Machine-learning estimates, not calculations

compound & symmetry & system & theory & remark & result \\
\hline
rutile germanium(IV) oxide & - & defect pair of Ca incorporated on the Ge sublattice and a F interstitial & estimated HSE & - & pairing energy (Ca_Ge⁻ + F_i⁻ -> (Ca_Ge-F_i)²⁻, positive means attraction) 0.92 eV \\
beta-trisilicon tetranitride & - & defect pair of Ga incorporated on the N sublattice and a Be interstitial & ML-predicted HSE & shallow levels aren't counted & (+/0) defect level above the top of the valence band 2.92 eV \\
3C-SiC & F-43m & B on Si's site next to Lu on C's site & ML-HSE & shallow levels aren't counted & (2+/+) defect level above the top of the valence band 0.75 eV \\
aluminium nitride (AlN) & - & defect pair of In incorporated on the Al sublattice and Ti incorporated on the Al sublattice & estimated HSE & - & pairing energy (In_Al⁰ + Ti_Al⁺ -> (In_Al-Ti_Al)⁺, positive means attraction) 0.02 eV \\